Estimates, from a fitted model

# ML-estimated a-axis lattice constant [Å]; ML-estimated melting point [kelvins]; ML-estimated mean atomic volume [Å³]; ML-estimated highest zone-centre phonon frequency [cm^-1]
intermetallic CaPb (space group P4/mmm) | 3.711 1286 30 150
barium aluminum selenide BaAl2Se4 (space group I-43d) | 8.11 1509 28 420
zinc nickel chromium selenide ZnNiCr4Se8 (space group F-43m) | 10.01 1343 20 300
CuCo2S3.59Se0.41 (space group Fd-3m) | 9.28 1260 15.3 400
ZnGeF6 (space group R-3) | 5.086 895 12.1 660
praseodymium copper carbide Pr3Cu2C6 (space group P6_3/m) | 5.271 1696 15.8 1500
intermetallic VSnPt (space group P-62m) | 5.975 1449 18.1 220
intermetallic NiBi2Pt (space group P6_3/mmc) | 4.226 1064 21 200
lanthanum gadolinium zirconium oxide La0.1Gd1.9Zr2O7 (space group Fd-3m) | 10.51 2479 13.5 770
erbium silver sulfide ErAgS2 (space group R-3m) | 4.144 1518 22 280
platinum iodide PtI3 (space group R-3) | 7.60 677 34 180
Ca4Ge15Ga8 (space group Pm-3n) | 8.81 804 21 280
Mn0.91LaNi4.09Fe0.01 (space group P6/mmm) | 5.468 1432 15.0 280
La3GaF3 (space group I4132) | 9.21 1419 22 330
Ba3Ag8Sb4 (space group P63mc) | 5.086 1258 26 150
strontium nitride Sr3N2 (space group Ia-3) | 8.34 1529 23 430